None of the values below was calculated or measured; each is a machine-learned estimate of what the named method would yield. Some random noise has been added.

At the ML-DFT-HSE06 level, the binding energy for neutral defects (> 0 is attractive) for interstitial Hf next to interstitial O in wurtzite GaN (P63mc) is about 4.25 eV.
The predicted binding energy (positive if they attract) (between neutral defects) for the Sb$_{O}$-Ge$_{Zn}$ complex in B4 ZnO, using ML-DFT-HSE06, is 1.6 eV.
Estimated relaxed work of separation (impurity left on the energetically preferred surface) for the Pt(111)/YOF(0001) interface after the addition of 9.2e14 S atoms per square centimetre (remark: this method failed a lab check: a work of adhesion's change between two substrates) (ML-r2SCAN+rVV10): about 0.5 J m⁻².
For a Mo–Al defect pair (Mo_{W}–Al_{i}) in tungstenite (WS2) (P63/mmc), we find the ML-DFT-HSE06 binding energy (positive if they attract) (between neutral defects) to be 1.0 eV.
In the ML-DFT-r2SCAN description of Cu3Au(111) in contact with IrO2(101) across an interface containing an amount of F equivalent to 0.56 ML (remark: not checked against measurements), the impurity-modified work of separation is about 1.4 J m⁻².
As for the Ba–Re complex (Ba(Si)–Re(Ge)) in zinc-blende SiGe (ordered alloy), the binding energy (positive if they attract) (between neutral defects) with ML-DFT-HSE06 comes out at 1.96 eV.
